# Machine-learning estimates for possibly hypothetical materials (not calculations)

formula, symmetry, theory, electron band mass [m_0]
Ga₂At₂H₆C₃IO₉, P1̄, ML-r2SCAN+rVV10, 7.8
KCoF3, P4/mmm, ML-r2SCAN+U, 19.9